Machine-learning estimates, not calculations

estimated r²SCAN+rVV10 gives LuRh2 (111) [Fd-3m] with a NdCd (111) [Pm-3m] overlayer a work of separation of 3.97 J m-2.
estimated r²SCAN+rVV10 predicts that Fe3Al2Si4 (010) [Cmcm] with a Zr2Se (110) [Pnnm] overlayer has a work of separation of 3.47 J m-2.
estimated r²SCAN+rVV10 predicts that Fm-3m CoSi2(110) on Pnma MoO3(100) (remark: this method failed a lab check: work of separation) has a work of separation of 1.31 J m-2.